| Formula | Space group | Method | Incompressibility [GPa] |
|---|---|---|---|
| TaTi2Pt | P3m1 | ML-r2SCAN | 184 |
| CoNi3 | Pca21 | ML-r2SCAN | 220 |